README: all listed values are machine-learned estimates of what the stated method would give and should not be cited as calculations or measurements. Some random noise has been added.

The ML-HSE06 functional places the binding energy (positive if they attract) (between neutral defects) for a pair made of an interstitial zirconium atom and an interstitial aluminum atom in cubic TeZn at 0.80 eV.
For a Na interstitial next to substitutional Ca on the Mo site (Na_i–Ca_Mo) in molybdenite (moly disulfide) (P63/mmc), the Eb for neutral defects (energy released on pairing) at the ML-HSE06 level of theory is about 1.42 eV.
ML-HSE06 puts the neutral-pair binding energy (positive when the pair is more stable than its separate neutral parts) for the F_S substitutional defect directly beside H on the S sublattice in WS2 monolayer at 1.3 eV.
At the ML-HSE06 level, the Eb (energy cost of separating the pair) for neutral defects for the sodium–silicon complex (Na_i–Si_O) in wurtzite zinc oxide is 1.34 eV.
Entry for a pair made of a C-for-Si substitution and a Sc-for-Si substitution (C_Si–Sc_Si) in alpha-quartz silica: ML-HSE06 pair binding energy for neutral defects (> 0 is attractive) = 1.2 eV.
Note that the ML-HSE06 pairing energy for neutral defects (> 0 is attractive) for the Bi–vacancy complex (Bi(N)–Va(N)) in 2H-AlN is about 1.4 eV.
The ML-HSE06 binding energy (positive if they attract) (between neutral defects) for a complex of a substitutional Ca impurity at the In site and an interstitial Pd atom in zinc-blende indium monophosphide (F-43m) is about 1.5 eV.
If ML-HSE06 is used for Ni at an interstitial site next to B at an interstitial site (Ni_i–B_i) in hexagonal lanthanum oxide, the resulting binding energy (positive if they attract) (between neutral defects) is about 1.8 eV.
For tantalum in an interstitial position neighboring selenium incorporated on the oxygen sublattice in HfSiO4 (No. 141), the ML-HSE06 binding energy (positive if they attract) (between neutral defects) is 0.67 eV.
For the Mo–Cd complex (Mo_N–Cd_N) in Si2N2O (Cmc2_1), the complex binding energy (neutral pair from neutral constituents, positive if bound) at the ML-HSE06 level of theory is 1.54 eV.
Going by ML-HSE06, the Eb (neutral defects, positive means attraction) for Au on Sn's site next to Be on Sn's site in alpha-SnO (P4/nmm) should be 0.94 eV.
Method: ML-HSE06; property: pair stabilization energy (energy saved by combining two neutral defects into a neutral complex); structure: a single Mo adatom in the first coordination shell of an extra Pd atom on the monolayer in WSe2 monolayer; value: 2.95 eV.
ML-HSE06 predicts the binding energy (positive if they attract) (between neutral defects) for a complex of interstitial C and C replacing O in anatase titanium dioxide (I41/amd) to be 3.2 eV.
The ML-HSE06 number for the binding energy of the complex for neutral defects (isolated defects minus complex) of interstitial Au next to interstitial Li in HfO2 (Pca21) is about 2.74 eV.
